Machine-learning estimates, not calculations

surrogate r2SCAN predicts that the interstitial As atom with charge +5 in GaN (wurtzite) has a migration barrier of 2.02 eV. ML-estimated r2SCAN gives the +1 state of F interstitial in TiO2 [P42/mnm] (rutile) a migration barrier of 1.58 eV. ML-predicted r2SCAN gives Ga-site Ta with an adjacent Ga vacancy in charge state -2 in zinc-blende GaAs a long-range migration barrier of 2.03 eV. ML-predicted HSE06 predicts that the interstitial As atom in charge state +1 in SiC [P63mc] (4H) has a migration barrier of 2.47 eV. estimated HSE06 predicts that Sn atom at an interstitial site carrying total charge 0 in Si2N2O (orthorhombic) has a migration barrier of 0.86 eV. estimated r2SCAN gives Ti migration by the vacancy mechanism in C [Fd-3m] (diamond-cubic, on C's site, paired with a vacancy of C, charge 0) a rate-limiting migration barrier of 8.77 eV. ML-predicted r2SCAN gives substitutional P on the Ru sublattice diffusing with a Ru vacancy in Ru [P63/mmc] (hcp) a migration enthalpy of 1.68 eV. ML-predicted HSE06 predicts that S_O with a neighbouring V_O in the 0 charge state in rutile SnO2 has a migration enthalpy of 3.21 eV.